# Surrogate-model predictions for known or invented materials (not simulated directly)

With ML-r2SCAN+rVV10, we obtain for Cr(110) on Zr-ended SrZrO3(010) (orthorhombic perovskite structure) (remark: this method failed a lab check) a work of separation of 1.75 J/m².